Estimated by a model fitted to DFT

Calculations on Mg at a Sn site next to a V_Sn vacancy in rutile SnO2 (P42/mnm) with ML-HSE06 (remark: shallow levels aren't counted) yield a +1/0 charge-state transition energy above the VBM of 0.39 eV.